Surrogate-model predictions

Q: What does ML-r2SCAN+rVV10 give for bcc V (110) grown on TiSi$_2$ (001) (Cmcm)?
A: The work of separation W$_{sep}$ is 4.2 J/m^2.

Task: estimate the ML-r2SCAN+rVV10 result for bcc Cr (110) grown on cubic Fe$_4$N (100).
Answer: work of separation W$_{sep}$ 4.6 J/m^2

Task: estimate the ML-r2SCAN+rVV10 result for cubic ScAl$_3$ (111) grown on cubic NbO (100).
Answer: work of separation W$_{sep}$ 3.1 J/m^2

Q: What does ML-r2SCAN+rVV10 give for cubic Co$_2$MnGa (110) grown on trigonal Se (10$\bar{1}$0) (remark: this method failed a lab check: work of separation)?
A: The work of separation W$_{sep}$ is 2 J/m^2.

Task: estimate the ML-r2SCAN+rVV10 result for cubic TiC (100) grown on hexagonal AlB$_2$ (0001).
Answer: work of separation W$_{sep}$ 2.5 J/m^2

Q: What does ML-r2SCAN+rVV10 give for Ta(110) on ZrSi(111) (FeB structure) (remark: this method has passed no lab check, and failed one on pairs that react)?
A: The work of separation W$_{sep}$ is 4 J/m^2.

Task: estimate the ML-r2SCAN+rVV10 result for orthorhombic Ca$_2$SiO$_4$ (100) grown on rhombohedral KDyS$_2$ (10$\bar{1}$4).
Answer: work of separation W$_{sep}$ 0.8 J/m^2

Q: What does ML-r2SCAN+rVV10 give for tetragonal Zr$_2$Ni (110) grown on monoclinic Nb$_6$C$_5$ (11$\bar{1}$)?
A: The work of separation W$_{sep}$ is 4.2 J/m^2.

Q: What does ML-r2SCAN+rVV10 give for fluorite-type HgF$_2$ (111) grown on orthorhombic Ag$_2$SeO$_4$ (001)?
A: The work of separation W$_{sep}$ is 0.7 J/m^2.

Task: estimate the ML-r2SCAN+rVV10 result for rhombohedral Zr$_3$O (0001) grown on fcc Pt (100).
Answer: work of separation W$_{sep}$ 6.6 J/m^2

Task: estimate the ML-r2SCAN+rVV10 result for Cd (0001)/Mo$_2$C (111) (remark: this method has passed no lab check, and failed one on pairs that react).
Answer: work of separation W$_{sep}$ 2.2 J/m^2

Q: What does ML-r2SCAN+rVV10 give for Ce (111)/NbN (110) (remark: this method has passed no lab check, and failed one on pairs that react)?
A: The work of separation W$_{sep}$ is 3.6 J/m^2.

Q: What does ML-r2SCAN+rVV10 give for rock-salt KI (110) grown on cubic AgBr (110)?
A: The work of separation W$_{sep}$ is 0.5 J/m^2.

Q: What does ML-r2SCAN+rVV10 give for trigonal Ag$_2$F (10$\bar{1}$0) grown on hexagonal InGaO$_3$ (11$\bar{2}$0) (remark: this method failed a lab check: work of separation)?
A: The work of separation W$_{sep}$ is 1.3 J/m^2.

Task: estimate the ML-r2SCAN+rVV10 result for Al (111)/PtSi (111) (remark: this method has passed no lab check, and failed one on pairs that react).
Answer: work of separation W$_{sep}$ 2.5 J/m^2

Q: What does ML-r2SCAN+rVV10 give for orthorhombic CaAg (001) grown on hexagonal Li$_3$As (0001) (remark: this method failed a lab check: work of separation)?
A: The work of separation W$_{sep}$ is 0.9 J/m^2.